# ML estimates for materials that may not exist

With ML-r2SCAN, we obtain for Ca12Zn5Mg (Immm) an electrical resistivity times electron mean free path (ρ·λ) for transport along the best axis of 24.3 ×10⁻¹⁶ Ω m².

With ML-HSE06, we obtain for nickel ultraphosphate (#2) a predicted Eg (direct) of 6.10 eV.